# A fitted model's guesses for real and hypothetical materials (not calculations)

At the ML model of the study of a defect (r2SCAN, against HSE06's band edges, with one trapped carrier's self-interaction removed) level, a Cu-on-Al substitution in cubic Al8PAs7 [F-43m, #216] (remark: further charges may be stable) shows an E_f(defect) at EF = (EV + EC)/2 for the most favorable chemical potentials of 1.4 eV.
According to ML-r2SCAN with HSE06 band edges, antisite Sn on the Ca sublattice in monoclinic CaSnP4O12 [C2/c, #15] (defect formation energy minimized over growth conditions) (remark: further charges may be stable) has a formation energy for EF in the middle of the band gap of 0.3 eV.
At the ML model of the study of a defect (r2SCAN+rVV10, against HSE06's band edges) level, a C interstitial defect in rhombohedral Pb2SbI [R-3m, #166] (remark: further charges may be stable) shows an E_f(defect) at EF = (EV + EC)/2 for the most favorable chemical potentials of 3.6 eV.
At the ML-r2SCAN with HSE06 band edges level, an O-on-N substitution in monoclinic Ga3AlN4 [Cm, #8] (defect formation energy minimized over growth conditions) (remark: further charges may be stable) shows a formation energy for EF in the middle of the band gap of 0.2 eV.
At the ML-r2SCAN+rVV10 with HSE06 band edges level, a Pb-on-Bi substitution in orthorhombic Bi2Se2S [Pnma, #62] (defect formation energy minimized over growth conditions) (remark: further charges may be stable) shows a formation energy for EF in the middle of the band gap of 0.3 eV.
At the ML-r2SCAN with HSE06 band edges level, a Pt-on-Zn substitution in tetragonal Zn2SeS [P-4m2, #115] (defect formation energy minimized over growth conditions) (remark: further charges may be stable) shows a formation energy for EF in the middle of the band gap of 1.8 eV.
At the ML-r2SCAN with HSE06 band edges level, a Zn-on-In substitution in cubic InAl3P4 [P-43m, #215] (defect formation energy minimized over growth conditions) (remark: further charges may be stable) shows a formation energy for EF in the middle of the band gap of 0.2 eV.
According to ML-r2SCAN+rVV10 with HSE06 band edges, an I-on-Te substitution in hexagonal magnesium telluride [P63mc, #186] (defect formation energy minimized over growth conditions) (remark: further charges may be stable) has a formation energy for EF in the middle of the band gap of 0.1 eV.
According to ML-r2SCAN with HSE06 band edges, the Mg vacancy in orthorhombic MgAl2As2Se [Imm2, #44] (defect formation energy minimized over growth conditions) (remark: further charges may be stable) has a formation energy for EF in the middle of the band gap of 1.8 eV.
At the ML-r2SCAN with HSE06 band edges level, a N-on-O substitution in orthorhombic MgMn2O3 [Pnma, #62] (defect formation energy minimized over growth conditions) (remark: further charges may be stable) shows a formation energy for EF in the middle of the band gap of 1.7 eV.
At the ML model of the study of a defect (r2SCAN+rVV10, against HSE06's band edges) level, a Na-on-Zn substitution in monoclinic CdZn2Se3 [Cc, #9] (remark: further charges may be stable) shows an E_f(defect) at EF = (EV + EC)/2 for the most favorable chemical potentials of 0.6 eV.
At the ML model of the study of a defect (r2SCAN, against HSE06's band edges, with one trapped carrier's self-interaction removed) level, interstitial H in Pb2Mn3O8 [C2/m] (remark: further charges may be stable) shows an E_f(defect) at EF = (EV + EC)/2 for the most favorable chemical potentials of 0.4 eV.